Machine-learning estimates, not calculations

At the ML-HSE06 level, Ti on Hf's site next to interstitial Cr in HfO2 (Pca21) shows a pairing energy (Ti_Hf¹⁻ + Cr_i¹⁻ -> (Ti_Hf–Cr_i)²⁻, positive if bound) of 0.56 eV.

At the estimated HSE06 level, a nitrogen-on-oxygen substitution neighboring a beryllium-on-aluminum substitution in α-aluminum oxide shows a pairing energy (Be_Al⁰ + N_O²⁺ -> (Be_Al–N_O)²⁺, positive if bound) of 2.89 eV.

According to ML-predicted HSE06, a gallium-on-nitrogen substitution neighboring an aluminum-on-silicon substitution in β-silicon nitride (P63/m) has a pairing energy (Al_Si⁰ + Ga_N²⁺ -> (Al_Si–Ga_N)²⁺, positive if bound) of 2.11 eV.

According to surrogate HSE06, the hydrogen interstitial neighboring the copper interstitial in c-silicon has a pairing energy (neutral defects, positive if bound) of 1.68 eV.

According to ML-estimated HSE06, the copper interstitial neighboring a beryllium-on-gallium substitution in zinc-blende gallium arsenide (F-43m) has a pairing energy (Be_Ga¹⁻ + Cu_i¹⁺ -> (Be_Ga–Cu_i)⁰, positive if bound) of 0.53 eV.

At the ML-HSE06 level, interstitial Fe next to interstitial Mn in 4H-SiC (P63mc) shows a pairing energy (Fe_i¹⁺ + Mn_i¹⁺ -> (Fe_i–Mn_i)²⁺, positive if bound) of 0.32 eV.

According to ML-HSE06, Re on W's site next to interstitial Fe in 2H-WS2 (P63/mmc) has a pairing energy (Fermi energy at the conduction band edge, positive if bound) of 0.4 eV.

According to ML-estimated HSE06, the lithium interstitial neighboring a magnesium-on-zirconium substitution in baddeleyite (zirconium dioxide) has a pairing energy (Mg_Zr²⁻ + Li_i¹⁺ -> (Mg_Zr–Li_i)¹⁻, positive if bound) of 1.08 eV.